MgZr3C (magnesium zirconium carbide) (No. 221); ML-GGA-PBEsol; electron-phonon resistivity at 300 K 37 micro-ohm cm
InZr4S8 (indium zirconium sulfide) (No. 166); ML-GGA-PBEsol; electron-phonon resistivity at 300 K 92 micro-ohm cm
Cu3MnS4 (copper manganese sulfide) (No. 31); ML-r²SCAN; electron-phonon resistivity at 300 K 76 micro-ohm cm
Hf3CN (No. 160); ML-r²SCAN; electron-phonon resistivity at 300 K 37 micro-ohm cm